RaMn2Au9 (P6/mmm) | ML-r2SCAN meta-GGA | spin polarization of the current: 23 %
MoPd2 (P63/mmc) | ML-r2SCAN meta-GGA | spin polarization of the current: 0 %